ML-r2SCAN+rVV10 with HSE06 band edges predicts that Pd(001) on TiO2(001) (brookite structure) has an electron injection barrier of 1.03 eV.